Surrogate-model predictions for real and hypothetical materials:

* rutile-type SiO$_2$(110) covered by Co(0001): ML-r2SCAN+rVV10 with HSE06 band edges electron barrier 3.74 eV